BeAlB6 [Cmce] / ML-r2SCAN meta-GGA / G-modulus 149 GPa
78.1Ta$_2$O$_5$-12.4Ga$_2$O$_3$-9.5TiO$_2$ glass (mol%) / ML-r2SCAN+rVV10 (remark: a learned potential made the glass) / E 90 GPa